A fitted model's guesses (not calculations)

At the ML-DFT (r2SCAN) level, a neutral N vacancy in Hf13Nb3N16 in Pm-3m (N-rich) shows a defect formation energy of 0.3 eV. According to ML-DFT (r2SCAN), a neutral B monovacancy (VB) in InB₇O₁₂ in P1̄ (B-rich) has a defect formation energy of 9.9 eV. At the ML-DFT (r2SCAN) level, a neutral Zn monovacancy (VZn) in MgZnWO₄F₂ in P2/c (Zn-rich) shows a defect formation energy of 7.3 eV. At the ML-DFT (r2SCAN) level, a neutral Te monovacancy (VTe) in Al₅As₃Te₃ in Pmm2 (Te-rich) shows a defect formation energy of 2.1 eV. According to ML-r2SCAN+rVV10, a neutral Te monovacancy (VTe) in LiY₂AgTe₄ in P4̄ (Te-rich) has a defect formation energy of 3.0 eV. At the ML-DFT (r2SCAN) level, a neutral S vacancy in RbCoNp2S4 in Cmcm (S-rich) shows a defect formation energy of 4.2 eV. At the ML-r2SCAN+U level, a neutral O monovacancy (VO) in Ba₂YFe₃O₈ in P4/mmm (O-rich) shows a defect formation energy of 3.7 eV. At the ML-DFT (r2SCAN) level, a neutral S vacancy in TlScS2 in R-3m (S-rich) shows a defect formation energy of 3.8 eV.